WMn5Al6Si6 [P4mm] | ML-r²SCAN | bulk modulus under hydrostatic loading 190 GPa